Neural-network predictions for possibly hypothetical materials (not first-principles results).

Task: estimate the ML-r²SCAN+rVV10 with HSE06 band edges result for I_O in SiAsO₃ (R3̄) (in the growth environment that most promotes this defect) (remark: further charges may be stable).
Answer: formation energy for E_F in the middle of the band gap 3.44 eV

Q: What does ML-r2SCAN meta-GGA give for the amorphous HfSiO₄–largely disordered LaIr interface (remark: a learned potential made the glass; this method failed a lab check)?
A: The EWF is 3.66 eV.